Machine-learning estimates.

* Ga7BN8 (#8), neutral B vacancy, B-rich: ML-r2SCAN meta-GGA unrelaxed formation energy 9 eV
* CaAg2Ta (#225), neutral Ag vacancy, Ag-rich: ML-r2SCAN meta-GGA unrelaxed formation energy 0.9 eV
* GeMg2N2 (#164), neutral Mg vacancy, Mg-rich: ML-r2SCAN meta-GGA unrelaxed formation energy 4.1 eV
* CsY3F10 (Pmma), neutral Cs vacancy, Cs-rich: ML-r2SCAN meta-GGA unrelaxed formation energy 8 eV
* tantalum hemicarbide (#164), neutral C vacancy, C-rich: ML-r2SCAN meta-GGA unrelaxed formation energy 3.4 eV
* BaMgMnIn3 (#51), neutral In vacancy, In-rich: ML-r2SCAN meta-GGA unrelaxed formation energy 1.3 eV
* TaPt9Ga2 (#123), neutral Ga vacancy, Ga-rich: ML-r2SCAN meta-GGA unrelaxed formation energy 2.6 eV
* Y2B3O2 (#65), neutral B vacancy, B-rich: ML-r2SCAN meta-GGA unrelaxed formation energy 2.3 eV
* ScRh2B2C (#139), neutral Rh vacancy, Rh-rich: ML-r2SCAN meta-GGA unrelaxed formation energy 2.3 eV
* Sn4Ag4Si2Te9 (#55), neutral Si vacancy, Si-rich: ML-r2SCAN+rVV10 unrelaxed formation energy 1.7 eV
* AgCr2S4 (#227), neutral Cr vacancy, Cr-rich: ML-r2SCAN+rVV10 unrelaxed formation energy 6 eV
* Mg3Si (#86), neutral Mg vacancy, Mg-rich: ML-r2SCAN meta-GGA unrelaxed formation energy 1.0 eV